ML-r2SCAN gives ScInSeS (space group R3m) an effective mass (holes) of 0.292 m0.
ML-r2SCAN predicts that Cu2 Ge1 S2 Se1 (space group Cc) has an effective mass (holes) of 0.70 m0.
ML-r²SCAN+rVV10 predicts that K2Pb3F8 (space group C2/m) has an effective mass (holes) of 5.3 m0.
ML-r2SCAN predicts that Li6MnSe4 (space group P42/nmc) has an effective mass (holes) of 2.12 m0.